{"compound": "Ga2Mo3O12", "space_group": "P-421m", "method": "ML-r²SCAN", "energy distance from the lowest conduction band to the next [eV]": 0.02}